Estimates, from a fitted model

compound | ML-estimated refractive index
KZn3H20Br6N7: 1.67
Ca11Sb4S3O14: 1.98
Al2GeO5: 1.71
Mg3ZrBi12Te2Se21: 4.65
N2H8MnF4: 1.45
K3SnI7: 2.03
Ca0.38Sr0.31Ba0.3007Au0.0093F2: 1.42
Li0.4Co0.2Ni0.8O2: 2.79
Rb3MnI5 (space group I4/mcm): 1.78
La3FeSO5: 2.24
CuAl0.14Ga0.86O2: 2.27
Na6MgMo4O16 (space group P2_1/c): 1.72
AgW(BO3)2: 1.98